Wherever a method is named below, the value is a machine-learned estimate of what it would give, not a calculation or measurement. Some random noise has been added.

Q: What is the ML-r²SCAN bulk-to-interface transfer energy (dopant energy at the best interface site minus that in the semiconductor) for interstitial fluorine at the buried interface of a-Y0.8Al0.2O1.5-covered Si(100) (remark: an idealized interface; a learned potential made the glass)? A: -1.89 eV.
For the ScGa2/Si(100) interface with the Ni_i defect (remark: an idealized interface), the interfacial dopant segregation energy at the ML-r²SCAN level of theory is -1.5 eV.
For the Mg_Si substitutional defect at the junction of YGa2 and SiGe(100) (remark: an idealized interface), the dopant segregation energy at the ML-r²SCAN level of theory is about -1.9 eV.
The ML-r²SCAN prediction for the bulk-to-interface segregation energy of germanium on a host lattice site at the interface that Si(111) forms with ScIr (relaxed from COD 1537629) (remark: an idealized interface) is -0.60 eV.
In ML-r²SCAN, the dopant segregation energy (best interface site relative to the semiconductor interior, negative if the interface is preferred) associated with a single molybdenum interstitial in the interfacial region of La5Si3 (relaxed from COD 1531377)/Si(100) (remark: an idealized interface) is -1.9 eV.
Based on ML-r²SCAN, the interface segregation energy for an extra fluorine atom between lattice sites at the boundary between Si(110) and a film of RhSi (remark: an idealized interface) is estimated at -1.6 eV.
System: an extra oxygen atom between lattice sites where Er (hcp) meets SiGe(100) (remark: an idealized interface); functional: ML-r²SCAN; segregation energy per dopant atom: -3.4 eV.
In the ML-r²SCAN description of one tantalum atom in an interstitial position at the interface that Si(100) forms with CaGe (remark: an idealized interface), the interfacial dopant segregation energy is -1.0 eV.
At the ML-r²SCAN level, the interface segregation energy for one chromium atom in an interstitial position in the interfacial region of ScGe/Ge(100) (remark: an idealized interface) is about -1.67 eV.
